At the ML-r2SCAN+rVV10 with HSE06 band edges level, R-3m TlSbTe2(10-14) on P-6m2 InSe(0001) shows a valence band offset E<sub>v</sub>(film) − E<sub>v</sub>(substrate) of 1.2 eV.
At the ML model of the study of adsorption in HSE06 (starting from r2SCAN's structures) level, the Al<sub>6</sub>MnOs<sub>6</sub>(11-20) surface [R-3m] shows an energy of oxygen adsorption with the Heyd–Scuseria–Ernzerhof (HSE06) functional of -0.7 eV.